Surrogate-model predictions

Rh, Rh-vacancy-assisted migration of Rh-site vanadium
functional: ML-predicted r2SCAN
migration barrier: 1.67 eV